Estimated by a model fitted to DFT

* film of orthorhombic Pd3S(001) on monoclinic Cu6Sn5(001): surrogate r2SCAN+rVV10 work of separation per unit area 2.65 J m-2
* film of rutile-type RuO2(100) on orthorhombic BaAg2(121): surrogate r2SCAN+rVV10 work of separation per unit area 2.07 J m-2